cubic SrIrP in P213 / ML-r²SCAN / enthalpy of formation -1.11 eV/atom
PbSnxTi1−xO3 (x = 0.5)/LaxBi1−xScO3 (x = 0.5) interface (substrate: GdScO3(001)) / an ML model of a dielectric-dependent hybrid+SOC (remark: this method failed a lab check) / VBO (PbSn0.5Ti0.5O3 relative to La0.5Bi0.5ScO3) -0.01 eV
hexagonal YSi2(10-10) with a hexagonal Sr(0001) overlayer / ML-r²SCAN+rVV10 (remark: this method failed a lab check) / ideal work of separation 1.75 J/m^2
NdCrGeO5 in Pbam / ML-r²SCAN / hole effective mass 7.9 m_e